# Learned estimates of DFT results for real and hypothetical materials (not simulated directly)

* NaSbO3/KTa0.5Nb0.5O3 on LaAlO3(001): an ML model of a dielectric-dependent hybrid with spin–orbit coupling (remark: this method failed a lab check) valence-band edge of NaSbO3 above that of KTa0.5Nb0.5O3 -0.86 eV
* Mg4Zn2As2Te3 in P63/mmc: ML-r2SCAN+rVV10 heat of formation -0.73 eV/atom
* K2SrP4O12 in I-4, oxygen self-interstitial, in the growth environment that most promotes this defect: ML-r2SCAN with HSE06 band edges (remark: further charges may be stable) defect formation energy at mid-gap 1.81 eV
* non-crystalline Ga30Sb17Se53: ML-r2SCAN with HSE06's shift (remark: a learned potential made the glass; this method failed a lab check) predicted optical gap E_opt from Tauc extrapolation 1.27 eV